Machine-learning estimates for known or invented materials:

formula	symmetry	functional	remark	net magnetization [Bohr magnetons per atom]
CoMn5Mg9Ba3	Cmcm	ML-r²SCAN	-	0.002
Ho8Te3Se9	R32	ML-optB86b-vdW	4f moments left out	0.000
V21Hf6C26	P-4m2	ML-r²SCAN	-	0.000
Ta2NiO5	I41/amd	ML-r²SCAN	-	0.001